These calculated values have been blurred a little, so none is exact.

In the case of a (10-14) grain boundary in Ru, second form, with O in hole 2 and C in hole 3 and C for its tight atom, the segregation energy per defect from approximate r²SCAN (Ansatz, on a learned potential's structure, mesh ang: 32) is about -1.40 eV.
The approximate r²SCAN number for the binding energy (positive if they attract) (Mg_Si(-2) + S_C(+2) → Mg_Si–S_C(0)) of Mg on Si's site next to S on C's site in 4H-SiC (P63mc) is about 2.41 eV.
The approximate HSE number for the transition level above valence band (0/-1) of an Al dopant on a Ga site adjacent to a Li dopant on a Ga site (AlGa–LiGa) in hexagonal GaN is 0.55 eV.
Applied to the Al₀.₂₅Ga₀.₇₅As-on-GaAs(001) heterointerface, approximate HSE gives the valence band offset (Al0.25Ga0.75As less GaAs) as -0.30 eV.
When a C dopant on a Si site adjacent to a P dopant on a Si site (CSi–PSi) in alpha-quartz SiO₂ is treated with approximate HSE, the binding energy (positive if they attract) (between neutral defects) is 1.32 eV.
Approximate HSE predicts the binding energy (positive if they attract) (Fermi level at the host's own trapped hole's level) for a C dopant on an O site adjacent to a Ga dopant on an In site (CO–GaIn) in bixbyite In₂O₃ (No. 206) (remark: C_O–Ga_In(+6) may not be converged; C_O(+6) may not be converged) to be 1.7 eV.
Applied to substitutional Te on Ge or Si sites at the Si₀.₅Ge₀.₅/Si(110) interface (impurity sheet density 1.19×10¹⁴ cm⁻²) (remark: the alloy is an ordered stand-in), approximate r²SCAN gives the energy relative to the main interface site (in place of Si, in the first atomic layer of Si) as 0.1 eV.
The short answer is that the approximate HSE binding energy (positive if they attract) (Fe_Ga(0) + In_Ga(0) → Fe_Ga–In_Ga(0)) for a Fe dopant on a Ga site adjacent to an In dopant on a Ga site (FeGa–InGa) in wurtzite GaN (No. 186) is about -0.38 eV.
The approximate r²SCAN+rVV10 prediction for the unrelaxed work of separation of ML antimonene supported on TaN (100) (remark: the sheet didn't stay whole) is 2.80 J/m².
Estimated transition level below conduction band (+1/0) for a P dopant on a Si site adjacent to O at an interstitial site (P_Si–Oᵢ) in β-Si₃N₄ (approximate HSE): about 4.83 eV.
The approximate r²SCAN upper bound on the migration barrier (in all three dimensions) for diffusion of interstitial H in MoS₂ (No. 194, bulk 2H, q=+1) is 1.10 eV.
Within approximate r²SCAN, the segregation energy (from the interior of Ge) for a substitutional Al impurity (Ge or Si site) at the Ge-on-Si(111) interface (impurity sheet density 1.95×10¹⁴ cm⁻²) comes to 0.07 eV.
For hexagonal WS₂ (0001) on α-B₆O (0001), approximate r²SCAN+rVV10 with HSE06 band edges gives the conduction offset (film less substrate) as 0.64 eV.
Within approximate HSE, the transition level below conduction band (0/-1) for a Be dopant on a B site adjacent to a Si dopant on an As site (BeB–SiAs) in cubic BAs (No. 216) comes to 1.0 eV.
The approximate r²SCAN+rVV10 with HSE06 band edges functional places the conduction offset (film less substrate) for tetragonal Na₂HgO₂ (001) on orthorhombic MgGeN₂ (010) at about -1.37 eV.
Our approximate r²SCAN+rVV10 with HSE06 band edges estimate of the valence offset (film less substrate) for orthorhombic SrGd₂O₄ (001) on olivine-type Ca₂GeO₄ (100) (remark: 4f levels left out) is 1.48 eV.
Entry for a Cl dopant on an O site adjacent to a Si dopant on a Zn site (ClO–SiZn) in wurtzite ZnO: approximate HSE binding energy (positive if they attract) (Cl_O(+1) + Si_Zn(+2) → Cl_O–Si_Zn(+3)) = -1.7 eV.
